At the ML-r²SCAN level, Ag2Al2GdPd in Pc shows an RMS Fermi velocity of 5.0 ×10⁵ m/s.
According to ML-r²SCAN, TaNbBe in Cmcm has an RMS Fermi velocity of 4.6 ×10⁵ m/s.
According to ML-r²SCAN, AgPd5Sc4 in P4/mmm has an RMS Fermi velocity of 5.8 ×10⁵ m/s.
According to ML-r²SCAN, B5Ba2InPd2 in Ibam has an RMS Fermi velocity of 3.5 ×10⁵ m/s.